This document contains no calculations or measurements, only machine-learned estimates of what each named method would give. Some random noise has been added.

The ML-predicted HSE06 prediction for the binding energy Eb (neutral defects, positive = bound) of a Zn–Zr defect pair (Zn_i–Zr_i) in zinc-blende BN is 0.61 eV.
Result for the (Nᵢ–Ta_{Ca}) defect complex in CaF₂ (Fm-3m, No. 225), ML-predicted HSE06 level, association energy (neutral pair from neutral constituents, positive means attraction): about 7.4 eV.
Going by ML-predicted HSE06, the E_bind for neutral defects (positive means attraction) for a vacancy of Ti next to interstitial Pt in rutile TiO2 (P42/mnm) should be 8.7 eV.
Note that the ML-predicted HSE06 complex binding energy for neutral pair from neutral constituents (positive means attraction) for Sr on Si's site next to interstitial Mn in beta-Si3N4 (P63/m) is 4.80 eV.
For the binding energy (positive if they attract) (between neutral defects) for a pair made of a silicon-for-oxygen substitution and a carbon interstitial defect in o-HfO$_2$ (Pca2$_1$), the ML-predicted HSE06 value is about 2.27 eV.
